These calculated values have been blurred a little, so none is exact

approximate HSE run on 4H-SiC (P6₃mc), substitutional Be impurity at the Si site complexed with a substitutional Be impurity at the Si site (remark: Be_Si–Be_Si(-4) may not be converged; Be_Si–Be_Si can rearrange into a lower defect) finished: (4−/3−) charge transition level above the VBM = 2.12 eV